These calculated values have been blurred a little, so none is exact.

In the case of Ir Σ11(113) with O_i at GB site 1, the segregation energy per defect from approximate r²SCAN (Ansatz, on a learned potential's structure, mesh ang: 24) is about -1.6 eV.
At the approximate r2SCAN level, the segregation energy at the most favourable site for Si solute in Ni at 750 K is about -0.4 eV.
For Be on Al's site next to Be on Al's site in zinc-blende AlAs (F-43m), the binding energy (positive means attraction) for neutral defects at the approximate HSE06 level of theory is 0.2 eV.
[approximate HSE06] The bulk-to-interface segregation energy ΔE_seg (In0.5Al0.5As bulk reference) for N replacing As at the interface between In0.5Al0.5As and the In0.5Ga0.5As(001) substrate (incorporated dose: 1.44x10^14 at/cm2) is about 0.06 eV.
Our approximate r²SCAN (Ansatz, on a learned potential's structure, mesh ang: 32) estimate of the segregation energy per defect for a Σ5(100) twist grain boundary in W with C at interstitial site 2 is -3.7 eV.
Based on approximate r²SCAN with HSE06 band edges, the φBn for the ZnTe(001)/TiAl interface (remark: this method failed a lab check: a barrier's change between two contacts on one III–V crystal; this method failed a lab check: a barrier's change between two nitrides or other such compounds on Si or Ge) is estimated at 1.4 eV.
This section concerns H(i)-Ga(Zn) in wurtzite ZnO (P63mc) (remark: at or just beyond a band edge in HSE06), whose (2+/0) transition level above the valence band in approximate PBE0 is about 2.43 eV.
This section concerns the orthorhombic Sc2Te3(001)/orthorhombic perovskite BaTiO3(010) interface, whose valence band offset ΔEv (positive if lower in BaTiO3) in approximate r²SCAN+rVV10 with HSE06 band edges is 2.4 eV.
If you need the binding energy (positive means attraction) for neutral defects for Va(Y)-F(O) in cubic Y2O3 (Ia-3), approximate HSE06 gives 3.74 eV.
The value we adopt for the approximate HSE06 (2+/0) transition level above the valence band of H(i)-Ge(Y) in C-type Y2O3 is 3.14 eV.
For In0.8125Al0.1875As0.5P0.5/In0.9375Ga0.0625P on InP(001), we find the approximate HSE06 + SOC conduction band offset ΔEc (positive if lower in In0.8125Al0.1875As0.5P0.5) to be about 0.17 eV.
When F on O's site next to interstitial H in InGaZnO4 (P2/m, an ordered alloy) is treated with approximate HSE06, the binding energy (positive means attraction) for neutral defects is about -0.42 eV.
If you need the valence band offset ΔEv (positive if lower in Sr3Ti2O7) for the kesterite-type Cu2ZnSnS4(100)/tetragonal Sr3Ti2O7(001) interface, approximate r²SCAN+rVV10 with HSE06 band edges gives about -0.4 eV.
Evaluating the energy at the Ge site in bulk Si0.5Ge0.5 relative to the main interface site for Zn in place of Ge or Si at the interface of Si0.5Ge0.5 on Ge(001) (1.55×10¹⁴ per cm²) (remark: the alloy is an ordered stand-in) with approximate r2SCAN gives about 0.4 eV.
If approximate r2SCAN is used for O migration by the vacancy mechanism in Ge (Fd-3m, diamond-cubic, on Ge's site, paired with a vacancy of Ge, charge 0) (remark: At the lowest form or the saddle a carrier is only weakly bound, and spreads over much of the supercell), the resulting energy at the top of the highest solute-atom jump is about 1.37 eV.
The approximate PBE0 prediction for the (0/2−) transition level above the valence band of Si(Sc)-Mg(Sc) in cubic Sc2O3 (Ia-3) is about 5.58 eV.
The entry for Sr(Hf)-C(O) in HfZrO4 (Pc, alloy with ordered site occupancy) records the approximate HSE06 (2−/3−) triple acceptor level above the valence band as 4.04 eV.
